Estimated by a model fitted to DFT

Ge [Fd-3m], interstitial P diffusion, diamond-cubic, charge 0 by ML-estimated r2SCAN -> migration barrier 0.39 eV